Estimates, from a fitted model

# ML-estimated average volume per atom [Å³]; ML-estimated melting point [K]; ML-estimated thermal conductivity κ [W/(cm K)]; ML-estimated Debye temperature Θ_D [kelvins]
H₆MoNaRb₂ = 15.93 725 0.0175 250
Cr2Hf4S = 17.76 1887 0.0253 270
Na₃ErO₁₂S₃ = 12.85 992 0.0153 380
Mg₇H₈N₂O₄Se = 11.28 1141 0.0384 490
YbSi₂Ag₇P₂O₈ = 14.10 1281 0.0100 260
HgBrF = 21.5 599 0.0066 140
AuBi₂Se₂BrCl₄ [C2/c] = 27.0 661 0.00451 140
BaTe2SeO8 = 15.34 1053 0.0132 250
FeMoH₈C₂N₂O₄ = 9.65 641 0.0204 350
CuNd₂Te₂Se₂O₁₄ = 14.48 1270 0.0215 330
MgNaH₄O₂F₃ = 9.25 660 0.0227 470
ZnNa₂Cl₄ = 24.0 707 0.0119 240
CdCoGeS4 [Fdd2] = 21.6 1176 0.0188 270
Ga₂MgHf₂ = 19.02 1689 0.163 310
Co₄GaPr₂CaGe₅ = 17.56 1473 0.088 350
InBH5C5NCl6 = 17.32 433 0.0113 180